* CuMnSn2O6 (space group R3): ML-hybrid DFT (HSE06) estimated E_g 1.41 eV
* tetragonal RbCuWTe4 (space group I-4): ML-hybrid DFT (HSE06) estimated E_g 1.16 eV